Approximate values from a learned model for known or invented materials (not calculations)

[ML-r2SCAN+rVV10] hexagonal Zr₃Al₃C₅ (0001) covered by γ-AgI (110) (remark: this method failed a lab check): separation work = 1.43 J m⁻²
[ML-r2SCAN+rVV10] hexagonal AlN (101̄0) covered by cubic VN (100), lattice match 4 (remark: this method failed a lab check): separation work = 1.52 J m⁻²